ML estimates for possibly hypothetical materials:

[ML-r²SCAN] SiBON glass (35.6 at.% Si, 1.9 at.% B, 39.4 at.% O and 23.1 at.% N) (remark: a learned potential made the glass): zero-frequency dielectric constant = 5.3
[ML-r²SCAN] amorphous Sn71Mg20Ni9 oxide (remark: a learned potential made the glass): zero-frequency dielectric constant = 14
[ML-r²SCAN] amorphous Ge26Nb24S36Se14 (remark: a learned potential made the glass): zero-frequency dielectric constant = 16
[ML-r²SCAN] aluminum lanthanum germanium oxide glass (La/(Al+La+Ge) = 0.25, Ge/(Al+La+Ge) = 0.19) (remark: a learned potential made the glass): zero-frequency dielectric constant = 12
[ML-r²SCAN] amorphous Ge17Si10Te69Se4 (remark: a learned potential made the glass): zero-frequency dielectric constant = 20
[ML-r²SCAN] Te-Se-As-Ge glass (40 at.% Se, 10 at.% As and 5 at.% Ge, balance Te) (remark: a learned potential made the glass): zero-frequency dielectric constant = 21
[ML-r²SCAN] P-C glass (29 at.% C, balance P, density 2.525 g/cm³) (remark: a learned potential made the glass): zero-frequency dielectric constant = 17
[ML-r²SCAN] amorphous Sc52Y32Ge16 oxide (remark: a learned potential made the glass): zero-frequency dielectric constant = 18
[ML-r²SCAN] silicon aluminum phosphorus oxide glass (Al/(Si+Al+P) = 0.23, P/(Si+Al+P) = 0.04) (remark: a learned potential made the glass): zero-frequency dielectric constant = 4.3
[ML-r²SCAN] TaSiBON glass (17.73 at.% Ta, 13.54 at.% Si, 0.97 at.% B, 57.6 at.% O and 10.16 at.% N) (remark: a learned potential made the glass): zero-frequency dielectric constant = 11
[ML-r²SCAN] amorphous Sn65Hf35 oxide (remark: a learned potential made the glass): zero-frequency dielectric constant = 16
[ML-r²SCAN] Te-Ga-Se-Si glass (34 at.% Ga, 20 at.% Se and 7 at.% Si, balance Te) (remark: a learned potential made the glass): zero-frequency dielectric constant = 13